Estimates, from a fitted model

ML-estimated elastic constant C11 [GPa]
NiIF is 90
Cs0.9Tl0.1NiCl3 is 36
PbMg₀.₄₈Nb₀.₅₂O₃ is 180